A fitted model's guesses for possibly hypothetical materials (not simulated directly).

When silicon-antimony-tellurium-selenium glass (11 at.% Si, 20 at.% Sb, 63 at.% Te and 6 at.% Se) is calculated with ML-r²SCAN+rVV10 (remark: a learned potential made the glass), the ΔE_form is 0.00 eV atom⁻¹. When Al13.1Hf11.7Si10.7O64.5 glass is calculated with ML-r²SCAN+rVV10 (remark: a learned potential made the glass), the ΔE_form is -3.29 eV atom⁻¹. When P-doped La2O3 glass (7 cation % P) is calculated with ML-r²SCAN+rVV10 (remark: a learned potential made the glass), the ΔE_form is -3.63 eV atom⁻¹. We ran ML-r²SCAN+rVV10 on Si31.2La11.5O12.6N44.7 glass (remark: a learned potential made the glass) and found that its ΔE_form is -1.70 eV atom⁻¹. When tin-silicon-selenium-sulfur glass (56 at.% Sn, 17 at.% Si, 10 at.% Se and 17 at.% S) is calculated with ML-r²SCAN+rVV10 (remark: a learned potential made the glass), the ΔE_form is -0.05 eV atom⁻¹. When zirconium-silicon-hydrogen glass (29 at.% Zr, 54 at.% Si and 17 at.% H, mass density 2.251 g cm⁻³) is calculated with ML-r²SCAN+rVV10 (remark: a learned potential made the glass), the ΔE_form is -0.22 eV atom⁻¹. When germanium-tellurium-sulfur glass (2 at.% Ge, 34 at.% Te and 64 at.% S) is calculated with ML-r²SCAN+rVV10 (remark: a learned potential made the glass), the ΔE_form is 0.12 eV atom⁻¹. When amorphous Sb37Te26Se37 is calculated with ML-r²SCAN+rVV10 (remark: a learned potential made the glass), the ΔE_form is -0.10 eV atom⁻¹. When glassy tungsten-aluminum (54 at.% W and 46 at.% Al) is calculated with ML-r2SCAN (remark: a learned potential made the glass), the ΔE_form is 0.15 eV atom⁻¹. We ran ML-r²SCAN+rVV10 on La21.2Mg17.3Pb9.6O38.4N13.5 glass (remark: a learned potential made the glass) and found that its ΔE_form is -2.44 eV atom⁻¹. We ran ML-r²SCAN+rVV10 on amorphous Si77Ca23 oxynitride with 7% N (remark: a learned potential made the glass) and found that its ΔE_form is -2.91 eV atom⁻¹. We ran ML-r²SCAN+rVV10 on amorphous Hf61Nb28B11 oxide (remark: a learned potential made the glass) and found that its ΔE_form is -3.34 eV atom⁻¹. We ran ML-r²SCAN+rVV10 on Ta17.6Si9.7Ti3O69.6 glass (remark: a learned potential made the glass) and found that its ΔE_form is -3.02 eV atom⁻¹. We ran ML-r²SCAN+rVV10 on amorphous La71Sr29 oxide (remark: a learned potential made the glass) and found that its ΔE_form is -3.44 eV atom⁻¹. When amorphous Hf66Ge19Sr15 oxide is calculated with ML-r²SCAN+rVV10 (remark: a learned potential made the glass), the ΔE_form is -3.30 eV atom⁻¹. When amorphous Au47Sn24In15Ge14 oxide is calculated with ML-r²SCAN+rVV10 (remark: a learned potential made the glass), the ΔE_form is -1.41 eV atom⁻¹. When gallium-germanium-tellurium-selenium glass (18 at.% Ga, 25 at.% Ge, 37 at.% Te and 20 at.% Se) is calculated with ML-r²SCAN+rVV10 (remark: a learned potential made the glass), the ΔE_form is -0.19 eV atom⁻¹. We ran ML-r²SCAN+rVV10 on tantalum-tin-selenium glass (27 at.% Ta, 10 at.% Sn and 63 at.% Se) (remark: a learned potential made the glass) and found that its ΔE_form is -0.75 eV atom⁻¹. We ran ML-r²SCAN+rVV10 on gallium-germanium-tellurium-selenium glass (24 at.% Ga, 10 at.% Ge, 48 at.% Te and 18 at.% Se) (remark: a learned potential made the glass) and found that its ΔE_form is -0.23 eV atom⁻¹. We ran ML-r²SCAN+rVV10 on K/Pb-doped SiO2 glass (14 cation % K and 6 cation % Pb) (remark: a learned potential made the glass) and found that its ΔE_form is -2.87 eV atom⁻¹. We ran ML-r²SCAN+rVV10 on Ga26Zr11.7O62.3 glass (remark: a learned potential made the glass) and found that its ΔE_form is -2.56 eV atom⁻¹. We ran ML-r2SCAN on iron-silicon-boron glass (46 at.% Fe, 25 at.% Si and 29 at.% B) (remark: a learned potential made the glass) and found that its ΔE_form is -0.01 eV atom⁻¹. When SiB0.75C0.523 glass (mass density 2.035 g cm⁻³) is calculated with ML-r²SCAN+rVV10 (remark: a learned potential made the glass), the ΔE_form is 0.39 eV atom⁻¹. When amorphous Ge59Sb22Zr19 oxide is calculated with ML-r²SCAN+rVV10 (remark: a learned potential made the glass), the ΔE_form is -2.00 eV atom⁻¹.